Cl6InKNa2 (space group R3, No. 146) by ML-r²SCAN+rVV10 shifted to the HSE06 gap -> estimated onset above band gap 0.059 eV
Ge3Hf2Si (space group P63/mmc, No. 194) by ML-r2SCAN -> lowest plasmon 18.3 eV
Ba2OSb2Zn2 (space group P63/mmc, No. 194), calculated at 300 K by ML-r2SCAN -> frequency below which heat is carried (90%) 100 cm-1
Rh (001)/TaN-terminated ε-Fe2N-type Ta2N (10−11) stack by ML-r²SCAN+rVV10 -> spacing 1.66 Å
RaSb2Th (space group R-3m, No. 166), calculated at 300 K by ML-r²SCAN+rVV10 -> median speed (heat carriers) 1.58 km/s
HgMgSe4Sn (space group I-4, No. 82) by ML-HSE06 -> birefringence 0.042
AgAlAuMn (space group Pmma, No. 51) by ML-r2SCAN -> unscreened plasma energy of free electrons 5.50 eV
Cr2Ga4HfNi10Zn6 (space group C2/m, No. 12) by ML-r2SCAN -> cohesive energy 3.74 eV/atom
B8CuIn2O16 (space group P21/c, No. 14), calculated at 300 K by ML-r2SCAN -> frequency below which heat is carried (90%) 270 cm-1
IrNi2Sr6 (space group Pnnm, No. 58) by ML-r2SCAN -> cohesive energy with spin-orbit coupling 2.94 eV/atom
sulvanite-type Cu3TaTe4, Te vacancy by ML-DD-RSH-CAM (remark: further charges may be stable) -> transition level below conduction band (+1/0) 1.26 eV
Ca2Co4Ru8Sc7 (space group P-6, No. 174) by ML-r2SCAN -> cohesive energy 5.08 eV/atom